crystal & space group & case & functional & ionization energy [eV] \\
\hline
monoclinic GeSiAs$_{2}$(11-1) surface & No. 10 & from the bulk band edges & ML-r²SCAN & 5.10 \\
RbSn2Cl5 & I4/mcm & (102) surface, from the bulk band edges & ML-HSE06 & 6.68 \\
tetragonal lead dioxide(310) surface & No. 136 & from the bulk band edges & ML-HSE06 & 8.26 \\
trigonal AgCoRhF$_{6}$(0001) surface & No. 149 & from the bulk band edges & ML-HSE06 & 6.62 \\
trigonal Ba$_{3}$CaBi$_{2}$O$_{9}$(0001) surface & No. 164 & from the bulk band edges & ML-r²SCAN & 3.60 \\
cubic ThAs$_{2}$O$_{7}$(210) surface & No. 205 & from the bulk band edges & ML-HSE06 & 9.00 \\
tetragonal Sb$_{2}$SiS$_{5}$(100) surface & No. 107 & from the bulk band edges & ML-HSE06 & 6.02 \\
tetragonal C$_{6}$H$_{8}$FNO$_{2}$(102) surface & No. 76 & from the bulk band edges & ML-HSE06 & 7.34 \\
orthorhombic lanthanum(III) tungstate(010) surface & No. 60 & from the bulk band edges & ML-HSE06 & 9.43 \\
Y2O(CN2)2 & C2/c & (100) surface, from the bulk band edges & ML-HSE06 & 6.59 \\
monoclinic Cs$_{4}$Rb$_{2}$Te$_{3}$Se$_{9}$(110) surface & No. 12 & from the bulk band edges & ML-r²SCAN & 4.25 \\
trigonal BaSr$_{2}$Br$_{6}$(0001) surface & No. 162 & from the bulk band edges & ML-HSE06 & 8.35 \\